A machine-learned model estimated all of the following values to approximate the stated functional; they are not calculations or measurements. Some random noise has been added.

Within surrogate r2SCAN, the interface segregation energy (referenced to the dopant inside the semiconductor, negative if the best interface site attracts it) for the Ir/Si(111) interface with an extra N atom between lattice sites (remark: an idealized interface) comes to -1.17 eV.
Note on the Zr_i defect in the interfacial region of ScSi (CrB type)/Ge(001) (remark: an idealized interface): segregation energy (best interface site versus semiconductor bulk, negative values favour pile-up) with surrogate r2SCAN is -2.59 eV.
Note that the surrogate r2SCAN dopant segregation energy for a substitutional Se atom at the buried interface of Hf2Ga-covered SiGe(001) (remark: an idealized interface) is -3.36 eV.
At the surrogate r2SCAN level, the bulk-to-interface transfer energy (dopant energy at the best interface site minus that in the semiconductor) for a single Te atom replacing Si at the interface of Si(001) with an overlayer of amorphous Sc0.8Y0.2O1.5 (remark: an idealized interface; a learned potential made the glass) is about -0.9 eV.
Entry for an interface between Ni3Ge and SiGe(001) containing an interstitial Zn atom (remark: an idealized interface): surrogate r2SCAN solute segregation energy (energy with the dopant at its preferred interface site less that with it in the semiconductor) = -2.36 eV.
What does surrogate r2SCAN give for the interface segregation energy (referenced to the dopant inside the semiconductor, negative if the best interface site attracts it) of one Sb atom in place of a host Si atom at the boundary between SiGe(001) and a film of VP4 (relaxed from COD 1536132) (remark: an idealized interface)? about -0.86 eV.
In surrogate r2SCAN, the interface segregation energy (referenced to the dopant inside the semiconductor, negative if the best interface site attracts it) associated with a single Cu interstitial at the boundary between Si(001) and a film of HfRu (remark: an idealized interface) is about -1.29 eV.
The surrogate r2SCAN result for the best-site segregation energy of a substitutional Sb atom in the interfacial region of Re (hcp)/SiGe(110) (remark: an idealized interface) is about -0.5 eV.
